ScZr2Ru4Ga (R-3m) by ML-r²SCAN => √⟨v_F²⟩ 4.7 ×10⁵ m/s
Sc3GeN (Pm-3m) by ML-r²SCAN => √⟨v_F²⟩ 4.3 ×10⁵ m/s
Sc-Hf-In compound Sc$_5$HfIn$_3$ (P6$_3$/mcm, No. 193) by ML-r²SCAN => √⟨v_F²⟩ 2.2 ×10⁵ m/s
Sr$_9$Ag$_2$Pt$_2$Au$_2$N$_3$ (P4/mmm, No. 123) by ML-r²SCAN+rVV10 => √⟨v_F²⟩ 4.5 ×10⁵ m/s